According to ML-r2SCAN+rVV10, SbH3C2O4F6 [Cc] has a ΔHf of -1.64 eV per atom. At the ML-LAK level, Zn2GaP5 [I-4] shows a ΔHf of -0.32 eV per atom. At the ML-DFT (r2SCAN) level, Mg3ZrFe12Pd2 [Pmmm] shows a ΔHf of -0.01 eV per atom. According to ML-DFT (r2SCAN), Sr2Ca5Pd5Au6 [P4/mbm] has a ΔHf of -0.75 eV per atom.